Machine-learning estimates, not calculations

Compound  Theory  Remark  Interfacial work of separation [J/m²]
Ni(111) on NbC(001) (rock salt structure)  ML-estimated r2SCAN+rVV10  this method has passed no lab check, and failed one on pairs that react  3.1
Cu₃Au (111) in contact with N-terminated Ti₃AlN (111)  ML-estimated r2SCAN+rVV10  this method has passed no lab check, and failed one on pairs that react  2.5
NiB (010) grown on ZrN (100)  ML-estimated r2SCAN+rVV10  -  2.4
V₃B₄ (112) grown on AuSn (101̄1)  ML-estimated r2SCAN+rVV10  -  2.3
TaN (101̄0) [P6̄2m] grown on HoMg (110)  ML-estimated r2SCAN+rVV10  -  3.8
Fe₃Al₂Si₄ (010) grown on Th₂N₂Te (103)  ML-estimated r2SCAN+rVV10  this method failed a lab check: work of separation  1.7
Mg (0001) in contact with rock salt-type TaN (001)  ML-estimated r2SCAN+rVV10  this method has passed no lab check, and failed one on pairs that react  1.4
Be (0001) in contact with RuSi (110)  ML-estimated r2SCAN+rVV10  this method has passed no lab check, and failed one on pairs that react  3.2
TaB (111) grown on CoAl (100)  ML-estimated r2SCAN+rVV10  -  6.2
R-3 Mo3Te4(10-11) on Pm-3m Sr3BiN(110)  ML-estimated r2SCAN+rVV10  this method failed a lab check: work of separation  0.9
Ag₂F (101̄0) grown on PtF₄ (010)  ML-estimated r2SCAN+rVV10  this method failed a lab check: work of separation  1.2
Ag (110) grown on Co₂MnSi (110)  ML-estimated r2SCAN+rVV10  -  2.6
Hf₂Si (001) grown on Na₄OI₂ (001)  ML-estimated r2SCAN+rVV10  this method failed a lab check: work of separation  0.5
Pm-3m BaMoO3(100) on P6/mmm YSi2(11-20)  ML-estimated r2SCAN+rVV10  -  2.2
Ag₂F (101̄0) grown on LiF (100)  ML-estimated r2SCAN+rVV10  this method failed a lab check: work of separation  0.4
Cr (110) in contact with Mo₂C (101)  ML-estimated r2SCAN+rVV10  this method has passed no lab check, and failed one on pairs that react  4
CoAl (110) in contact with WO₂ (100)  ML-estimated r2SCAN+rVV10  this method has passed no lab check, and failed one on pairs that react  2.2
LuPd (111) grown on NaRhO₂ (0001)  ML-estimated r2SCAN+rVV10  this method failed a lab check: work of separation  0.9
P-3m1 Sb2Te(0001) on P-3m1 MgCl2(0001)  ML-estimated r2SCAN+rVV10  this method failed a lab check: work of separation  0.2
F-43m VFeSb(100) on Fm-3m HgF2(100)  ML-estimated r2SCAN+rVV10  -  3.4
Mg (101̄0) grown on YAlO₃ (110)  ML-estimated r2SCAN+rVV10  this method failed a lab check: work of separation  1.2
YSe (100) grown on Mg (101̄1)  ML-estimated r2SCAN+rVV10  -  0.8
Zr₃Te (100) grown on SiO₂ (001) [I4̄2d]  ML-estimated r2SCAN+rVV10  this method failed a lab check: work of separation  2.3
C2/m Pt3Si(10-1) on Pnma LaScO3(001)  ML-estimated r2SCAN+rVV10  this method failed a lab check: work of separation  1.8